Estimated by a model fitted to DFT

Task: estimate the surrogate HSE06 result for a defect pair of a Sc atom occupying a C lattice site and an Al atom occupying a C lattice site in 3C-SiC in F-43m.
Answer: complex binding energy for Al<sub>C</sub><sup>+</sup> + Sc<sub>C</sub><sup>+</sup> -> (Al<sub>C</sub>-Sc<sub>C</sub>)<sup>2+</sup> (positive means attraction) 1.23 eV

Task: estimate the estimated HSE06 result for Zr on Hf's site next to interstitial Fe in monoclinic HfO2 in P21/c.
Answer: complex binding energy for neutral defects (positive means attraction) 0.08 eV